Crystal, Symmetry, System, Theory, Remark, Result
Ti2AlC on CdSe(0001), -, -, ML-r²SCAN, -, interface energy -1.08 J/m²
ML tin diselenide on a titanium nitride (110) electrode, -, -, ML-r2SCAN+rVV10 with HSE06 band edges, this method failed a lab check, electron barrier 0.12 eV
tantalum(V) nitride (011) with a nickel(001) overlayer, -, -, ML-r2SCAN+rVV10, this method failed a lab check, work of separation 2.35 J/m²
hexagonal niobium nitride (10-10) covered by rhombohedral SrZrN2(10-14), -, -, ML-r2SCAN+rVV10, this method failed a lab check, work of separation 1.35 J/m²
melt-quenched amorphous Na0.4Si0.34Al0.2Zr0.06O1.3, -, -, ML-r²SCAN, a learned potential made the glass, static dielectric constant 6.84
AlGaN2(0001) contacted by dinickel germanide, -, -, ML-r2SCAN with HSE06 band edges, this method failed a lab check, electron barrier 1.90 eV
orthorhombic sodium pentasulfide (110)/orthorhombic HfGeTe4(010) heterostructure, -, -, ML-r2SCAN+rVV10 with HSE06 band edges, -, valence offset (film less substrate) -0.88 eV
"lead metagermanate/YIn0.75Sc0.25O3 heterojunction, strained to SrTiO3 (001)", -, -, an ML model of a dielectric-dependent hybrid + spin-orbit coupling, this method failed a lab check, hole barrier from the first layer into the second 0.70 eV
Sr9Ca17BeO27, R3m, -, ML-r2SCANh, -, static permittivity 15.2
P42/mnm IrO2(100) on R-3c Ga2O3(0001), -, -, ML-r2SCAN+rVV10, this method failed a lab check, work of separation 1.09 J/m²
"orthorhombic yttrium scandate (100)/rhombohedral indium monoselenide (0001) heterostructure, lattice match 2", -, -, ML-r2SCAN+rVV10 with HSE06 band edges, -, valence offset (film less substrate) -1.30 eV
ML WSi2N4 on a ruthenium(0001) electrode, -, -, ML-r2SCAN+rVV10 with HSE06 band edges, this method failed a lab check, electron barrier 0.99 eV
Zn3Si2As2Te4, No. 122, -, ML-r2SCAN+rVV10, -, shear modulus 30.5 GPa
(010)-oriented C7H8ClN3O4 surface, No. 9, -, ML-r2SCAN+U+rVV10, -, ionization energy 6.10 eV
H25C29N4, No. 14, -, ML-r2SCAN+rVV10, -, mean electron mass 5.1 m_e
ML germanium selenide on a niobium carbide (100) electrode, -, -, ML-r2SCAN+rVV10, -, unrelaxed work of separation 0.84 J/m²
"silver niobate/lanthanum aluminate heterojunction, strained to CaTiO3 (001)", -, -, an ML model of a dielectric-dependent hybrid + spin-orbit coupling, this method failed a lab check, hole barrier from the first layer into the second 1.13 eV
"magnesium sulfide/Hg0.0625Zn0.75Cd0.1875S0.25Se0.75 heterojunction, strained to CdSe (110)", -, -, ML-HSE06 + spin-orbit coupling, this method failed a lab check, electron barrier from the first layer into the second -1.07 eV
Ac4Pr3H9Rh4, Amm2, (001) surface, ML-r²SCAN, -, work function 2.52 eV
CoCd2AgO4, No. 121, -, ML-r²SCAN, -, hole mass 2.24 m_e
bilayer CaI2, -, -, ML-r2SCAN+rVV10, this method failed a lab check, work of separation 0.163 J/m²
Pb3Mg2BaK6O12, No. 4, -, ML-r²SCAN, -, mean linear thermal expansion at 300 K 16.7 ppm/K
Au(Zn) alloy at 800 K, -, -, ML-r²SCAN, -, free energy of segregation to grain boundaries -0.19 eV
YAu4Al8Si, I4/mmm, -, ML-PBEsol, -, shear modulus 48.3 GPa